Within ML-DFT-r2SCAN, Ag5In5Sr2 (space group Pmmm) is found to have a lowest plasmon of 10.0 eV.
Within ML-DFT-r2SCAN, YbMgAu (space group Pnma) is found to have a lowest plasmon of 9.9 eV.
Within ML-DFT-r2SCAN, AgAl5LaNi (space group Imm2) is found to have a lowest plasmon of 14.1 eV.
Nb8V (space group I4/mmm) was studied in ML-DFT-r2SCAN, where its lowest plasmon equals 10.2 eV.
Within ML-DFT-r2SCAN, AlGa2PdSc3Sn2 (space group P63/mmc) is found to have a lowest plasmon of 14.3 eV.
GeLaOPd (space group R-3m) was studied in ML-DFT-r2SCAN, where its lowest plasmon equals 9.6 eV.
Within ML-DFT-r2SCAN, NiRh5Si2 (space group Pbam) is found to have a lowest plasmon of 21.4 eV.
Within ML-r²SCAN+rVV10, HgSb2 (space group Cmcm) is found to have a lowest plasmon of 13.5 eV.